Estimates, from a fitted model

Columns: ML-estimated polycrystalline Young's modulus [gigapascals]; ML-estimated thermal conductivity [W m⁻¹ K⁻¹]
GaNi4Si5 182, 37.5
Fe2O8Se3 44.2, 2.87
P2SZr2 (No. 194) 150, 8.5
Cd2AlO2 116, 6.8
MnNi5 214, 74
Ti0.47V0.53C 484, 30.8
S3Ni4Ga4 118, 20.0
Nb2O7Os 216, 4.45
TiC0.931N0.049 471, 40.4
Nb2Sn0.9Al0.1C 220, 22.0
CoMnPd 171, 39.2
Bi4Cu3 (No. 12) 54, 20.3
Ti0.64Nb0.36C 497, 36.2
Ti0.14Nb0.86C 501, 38.1
Ga4Se3 63, 1.58
Y5Mg5Al12Co4Si6 161, 13.7